Approximate values from a learned model (not first-principles results)

ML-r2SCAN+rVV10 run on AlY6Te3Se2 (C2/m) finished: interband part of Im ε(ω) at a photon energy of 5 eV = 8.08
ML-r²SCAN run on AuMgSc2Ge2 (P3m1) finished: interband part of Im ε(ω) at a photon energy of 5 eV = 9.4
ML-r2SCAN+rVV10 run on BiMn6Ba2Te (P4/mmm) finished: interband part of Im ε(ω) at a photon energy of 5 eV = 6.56
ML-r²SCAN run on MgPdZnNi (F-43m) finished: interband part of Im ε(ω) at a photon energy of 5 eV = 5.23